Surrogate-model predictions

According to surrogate DFT-HSE06, Al on Si's site next to N on C's site in 3C-SiC [F-43m] has a pair binding energy ((Al<sub>Si</sub>-N<sub>C</sub>)<sup>×</sup> from Al<sub>Si</sub>′ + N<sub>C</sub><sup>•</sup>, positive if bound) of 0.95 eV.
At the estimated DFT-HSE06 level, the Mn<sub>i</sub>–Ta<sub>Hf</sub> complex in polar orthorhombic HfO<sub>2</sub> [Pca2<sub>1</sub>] (remark: shallow levels aren't counted) shows a (2-/3-) triple acceptor level above the valence band of 5.38 eV.